Compound & Symmetry & Case & Method & Remark & Result \\
\hline
Mo$_{2}$Ta$_{2}$W$_{3}$ & C2/m, no. 12 & - & ML-DFT-r2SCAN & - & ΔE$_{f}$ -0.10 eV per atom \\
antimony telluroiodide (SbTeI) & P1, no. 1 & - & ML-r2SCAN+rVV10 & - & elastic shear modulus 8.8 GPa \\
Cs2KLaF6 & P21/c & - & ML-DFT-r2SCAN & - & m$_{h}$* 14.9 m0 \\
AsHf$_{2}$Ni$_{3}$O$_{24}$P$_{6}$ & P1, no. 1 & - & ML-r2SCAN+U & - & average electron effective mass 14.8 m0 \\
amorphous In71Sn23W6 oxide & - & - & ML-r2SCAN+rVV10 & a learned potential made the glass & ΔE$_{f}$ -1.81 eV per atom \\
Cl$_{48}$Cu$_{6}$La$_{3}$Mn$_{10}$Na$_{5}$ & R32, no. 155 & - & ML-DFT-HSE06 & - & predicted E$_{g}$ 0.23 eV \\
Br$_{5}$RbSnTl$_{2}$ & P$\bar{1}$, no. 2 & - & ML-DFT-HSE06 & - & predicted E$_{g}$ 2.93 eV \\
gold (111) bonded to tantalum monoboride (101) & - & - & ML-r2SCAN+rVV10 & this method failed a lab check & ideal work of separation (W$_{sep}$) 2.96 J m⁻² \\
Cr$_{3}$Ag–a-HfO$_{2}$ interface & - & - & ML-DFT-r2SCAN & a learned potential made the glass & unrelaxed work of separation 1.24 J m⁻² \\
CuZn (110) bonded to hafnium silicate (100) & - & - & ML-r2SCAN+rVV10 & this method failed a lab check & ideal work of separation (W$_{sep}$) 0.75 J m⁻² \\
Ca2CoIrCl6 & P21/c & - & ML-r2SCAN+U & - & m$_{h}$* 5.5 m0 \\
ZnSTe (Te content 12.5%)/AlAsP (P content 43.75%) interface grown on GaAs(001) & - & - & ML-HSE06 + SOC & this method failed a lab check & ΔE$_{v}$ (ZnS$_{0.875}$Te$_{0.125}$ relative to AlAs$_{0.5625}$P$_{0.4375}$) -0.29 eV \\
HfSi2O6 & C2/c & - & ML-DFT-r2SCAN & - & bulk modulus 104 GPa \\
β-Al1.25In0.5Ga0.25O3/β-Al1.25In0.25Ga0.5O3 on β-Ga2O3(001) & - & - & an ML model of a dielectric-dependent hybrid + SOC & this method failed a lab check & ΔE$_{v}$ (β-Al$_{1.25}$In$_{0.5}$Ga$_{0.25}$O$_{3}$ relative to β-Al$_{1.25}$In$_{0.25}$Ga$_{0.5}$O$_{3}$) 0.11 eV \\
Y2CaHfO6 & P21/c & (010) surface, from the bulk band edges & ML-DFT-HSE06 & - & ionization potential (IP) 7.02 eV \\
amorphous Ti$_{0.5}$Zr$_{0.31}$Si$_{0.12}$Al$_{0.07}$O$_{1.965}$ & - & - & ML-r2SCAN+rVV10 & a learned potential made the glass & Young's modulus 120 GPa \\